monoclinic Ca₂Cu₂O₁₄Te₂W (P2/m, monoclinic); ML-r²SCAN; effective mass of electrons 6.8 mₑ
Na2ZnPtO4 (P2/c); ML-r²SCAN; estimated VBM–CBM gap 2.21 eV
Co (0001)–Zr-terminated CaZrO₃ (010) interface; ML-r2SCAN+rVV10 with HSE06 band edges; n-SBH 2.32 eV
Bi₂Te₂Se (0001)/Ta (110); ML-r2SCAN+rVV10 (remark: this method failed a lab check); W_sep 2.13 J m⁻²
a-Ge₀.₉La₀.₁O₁.₉₅–GaN interface; ML-r2SCAN with hybrid band edges (remark: a learned potential made the glass; this method failed a lab check); ΔEc (insulator relative to the semiconductor) 1.04 eV
alpha-wolfram, dilute-limit Sc incorporation; ML-r²SCAN; enthalpy of solution from the pure element 0.17 eV
cubic calcium metal (Im3̄m, cubic), dilute-limit Cu incorporation; ML-r²SCAN; enthalpy of solution from the pure element 0.72 eV
In₀.₄₃₇₅Ga₀.₅₆₂₅P/In₀.₄₃₇₅Al₀.₅₆₂₅As₀.₇₅P₀.₂₅ heterojunction grown on GaAs(001); ML-HSE06 with spin–orbit coupling (remark: this method failed a lab check); ΔEc (second layer relative to the first layer) 0.05 eV